Approximate values from a learned model for real and hypothetical materials (not first-principles results)

monoclinic Ac3Lu2ScSb6O18 (space group Cc, #9), C at the O position by ML-DFT-HSE06 (remark: further charges may be stable) → ε(0/+1) − Ev 1.86 eV
monoclinic YSc2In3Se6 (space group C2/m, #12), Zr at the Y position by ML-DD-RSH-CAM (remark: further charges may be stable) → ε(0/+1) − Ev 0.33 eV
rhombohedral ZnInAsS (space group R3m, #160), In antisite on the Zn site by ML-DFT-HSE06 (remark: further charges may be stable) → ε(0/+1) − Ev 0.99 eV
Bi2TeF4 (space group R-3m), S on F's site by ML-DFT-HSE06 (remark: further charges may be stable) → ε(0/+1) − Ev 0.56 eV
orthorhombic Mg2YSbN4 (space group Pmn2_1, #31), Y antisite on the N site by ML-r2SCAN with HSE06 band edges (remark: further charges may be stable) → ε(0/+1) − Ev 2.38 eV
tetragonal PrOBr (space group P4/nmm, #129), Se at the Br position by ML-r2SCAN+rVV10 with HSE06 band edges (remark: further charges may be stable; 4f levels left out) → ε(0/+1) − Ev 1.22 eV
cubic InGa7As8 (space group F-43m, #216), Sn at the Ga position by ML-DFT-HSE06 (remark: further charges may be stable) → ε(0/+1) − Ev 1.06 eV
Ag2InGaS4 (space group I-4), Zn on Ga's site by ML-r2SCAN with HSE06 band edges (remark: further charges may be stable) → ε(0/+1) − Ev 0.04 eV
monoclinic GaB3N4 (space group Cm, #8), interstitial B by ML-r2SCAN with HSE06 band edges (remark: further charges may be stable) → ε(0/+1) − Ev 3.30 eV
orthorhombic Pb2ZrO4 (space group Pbam, #55), interstitial O by ML-r2SCAN with HSE06 band edges (remark: further charges may be stable) → ε(0/+1) − Ev 0.50 eV
tetragonal SiS2 (space group I-42d, #122), F at the S position by ML-r2SCAN with HSE06 band edges (remark: further charges may be stable) → ε(0/+1) − Ev 2.13 eV
orthorhombic KBi2CuS4 (space group Cmc2_1, #36), Te at the Bi position by ML-DD-RSH-CAM (remark: further charges may be stable) → ε(0/+1) − Ev 1.38 eV
tetragonal Sr4SbAsSe (space group I4mm, #107), Se monovacancy by ML-DD-RSH-CAM (remark: further charges may be stable) → ε(0/+1) − Ev 1.43 eV
orthorhombic ErCuS2 (space group Pnma, #62), Pd at the Cu position by ML-DFT-HSE06 (remark: further charges may be stable; 4f levels left out) → ε(0/+1) − Ev 0.65 eV
monoclinic Ag2SeO3 (space group P2_1/c, #14), Cd at the Ag position by ML-r2SCAN with HSE06 band edges (remark: further charges may be stable) → ε(0/+1) − Ev 2.46 eV
tetragonal BaSr4Au2O8 (space group I4/mmm, #139), Cl at the O position by ML-r2SCAN with HSE06 band edges (remark: further charges may be stable) → ε(0/+1) − Ev 1.92 eV